Estimated by a model fitted to DFT

{"formula": "monoclinic HfO2", "case": "interstitial Fe atom and Zr on the Hf sublattice side by side", "xc": "ML-estimated HSE06", "remark": "shallow levels aren't counted", "+3/+2 level relative to the VBM [eV]": 1.84}
{"formula": "3C-SiC", "sg": "F-43m", "case": "nearest-neighbour configuration of substitutional Sb on the C site and the Ge-on-Si substitution", "xc": "ML-predicted HSE06", "binding energy (Fermi level at mid-gap) [eV]": -0.18}
{"formula": "θ-Al2O3", "sg": "C2/m", "case": "complex of strontium substituting for aluminum and an iron interstitial", "xc": "ML-estimated HSE06", "fixed-charge binding energy for Sr_Al(-1) + Fe_i(+2) → Sr_Al–Fe_i(+1) [eV]": 1.49}